Surrogate-model predictions

formula & functional & remark & W_sep [J/m2] \\
\hline
film of tetragonal Ta4N5(100) on orthorhombic BaPd(010) & ML-estimated r²SCAN+rVV10 & - & 1.7 \\
I-42d CuAlS2(101) on Immm K2PtS2(011) & ML-estimated r²SCAN+rVV10 & - & 0.6 \\
film of cubic Cu3Au(111) on orthorhombic GdAlO3(110) & ML-estimated r²SCAN+rVV10 & this method failed a lab check: work of separation & 0.9 \\
film of cubic LaRu2(110) on tetragonal WSi2(001) & ML-estimated r²SCAN+rVV10 & - & 4.3 \\
film of cubic NdPt2(100) on cubic CuBr(100) & ML-estimated r²SCAN+rVV10 & this method failed a lab check: work of separation & 2.1 \\
Cu(001) on SrVO3(110) (cubic perovskite structure) & ML-estimated r²SCAN+rVV10 & this method has passed no lab check, and failed one on pairs that react & 1.2 \\
I4/mcm Mo2B(211) on P4/mmm Sr2Nb5O9(001) & ML-estimated r²SCAN+rVV10 & - & 2.1 \\
film of hexagonal Hf(0001) on orthorhombic TiGe2(010) & ML-estimated r²SCAN+rVV10 & - & 3.4 \\
film of cubic Cr(100) on orthorhombic Nb3B4(001) & ML-estimated r²SCAN+rVV10 & - & 3.7 \\
film of orthorhombic YGe3(010) on rhombohedral KNdS2(10-14) & ML-estimated r²SCAN+rVV10 & this method failed a lab check: work of separation & 1 \\
P6/mmm YB2(10-11) on Im-3m V(100) & ML-estimated r²SCAN+rVV10 & - & 3.8 \\
film of cubic NbC(100) on tetragonal Mo2N(001) & ML-estimated r²SCAN+rVV10 & - & 2.6 \\
film of cubic YRh2(100) on monoclinic Ni3Sn4(001) & ML-estimated r²SCAN+rVV10 & - & 2.8 \\
film of orthorhombic SrSi6N8(100) on cubic InAs(110) & ML-estimated r²SCAN+rVV10 & - & 1 \\
film of cubic CoSi(100) on tetragonal CrO2(101) & ML-estimated r²SCAN+rVV10 & - & 2.2 \\
film of hexagonal MgB2(10-11) on cubic PbS(110) & ML-estimated r²SCAN+rVV10 & this method failed a lab check: work of separation & 1.5 \\